Estimates for ideal, clean interfaces

Compound & Theory & Remark & Work of separation W_sep [J m-2] \\
\hline
Pm-3n V3Sb(110) on P4132 Nb3Al2C(100) & ML-predicted r2SCAN+rVV10 & - & 5.29 \\
Fm-3m Au(111) on I4/mmm VNi3(112) & ML-predicted r2SCAN+rVV10 & - & 3.36 \\
Pnma CoB(210) on P4/mmm MnPt(001) & ML-predicted r2SCAN+rVV10 & - & 4.16 \\
P4/nmm InBi(102) on I4122 CdAs2(110) & ML-predicted r2SCAN+rVV10 & this method failed a lab check: work of separation & 0.9 \\
β′-NbRu(101) grown on tetragonal Nb₅Te₄(100) & ML-predicted r2SCAN+rVV10 & - & 1.47 \\
fcc Au(100) grown on tetragonal TiAl₃(001) & ML-predicted r2SCAN+rVV10 & - & 3.5 \\
rhombohedral NaHoS₂(0001) grown on tetragonal YPO₄(100) & ML-predicted r2SCAN+rVV10 & - & 0.44 \\
tetragonal TaO₂(100) grown on face-centered cubic Ni(100) & ML-predicted r2SCAN+rVV10 & - & 2.21 \\
cubic HoTl(110) grown on cubic PbS(110) & ML-predicted r2SCAN+rVV10 & this method failed a lab check: work of separation & 1.46 \\
tetragonal Ga₂AsP(001) [zincblende (100)] grown on cubic CaS(100) & ML-predicted r2SCAN+rVV10 & - & 0.85 \\
orthorhombic CaH₂(011) grown on orthorhombic Li₂PdO₂(001) & ML-predicted r2SCAN+rVV10 & - & 0.99 \\
hexagonal Be(0001) grown on cubic HfC(100) & ML-predicted r2SCAN+rVV10 & - & 2.08 \\
tetragonal MnF₂(100) grown on hexagonal K₃Bi(0001) & ML-predicted r2SCAN+rVV10 & - & 0.61 \\
orthorhombic Co₂Si(100) grown on trigonal SrMg₂N₂(101̄1) & ML-predicted r2SCAN+rVV10 & this method failed a lab check: work of separation & 2.44 \\
rhombohedral NiS(022̄1) grown on tetragonal AlInAs₂(100) [zincblende (110)] & ML-predicted r2SCAN+rVV10 & this method failed a lab check: work of separation & 0.95 \\
B2 TbMg(100) grown on L12 NbIr₃(110) & ML-predicted r2SCAN+rVV10 & - & 4.62 \\
rhombohedral RbTmO₂(101̄4) grown on cubic GaSb(110) & ML-predicted r2SCAN+rVV10 & - & 0.54 \\
I4/mmm Y2BiO2(103) on I4/mcm Ta2B(101) & ML-predicted r2SCAN+rVV10 & - & 2.39 \\
fcc Au(111) grown on cubic LaPb₃(100) & ML-predicted r2SCAN+rVV10 & - & 2.09 \\
hcp Tl(0001) grown on monoclinic HgCdO₂(111̄) & ML-predicted r2SCAN+rVV10 & this method failed a lab check: work of separation & 0.81 \\
Im-3m Na(100) on Pm-3m LuPd(110) & ML-predicted r2SCAN+rVV10 & - & 0.88 \\
cubic YB₁₂(110) grown on orthorhombic CaBr₂(110) & ML-predicted r2SCAN+rVV10 & this method failed a lab check: work of separation & 0.55 \\
Ni(001)/TiB(210) & ML-predicted r2SCAN+rVV10 & this method has passed no lab check, and failed one on pairs that react & 4.97 \\
tetragonal TiSb₂(110) grown on orthorhombic Sr₂In₂O₅(100) & ML-predicted r2SCAN+rVV10 & this method failed a lab check: work of separation & 2.38 \\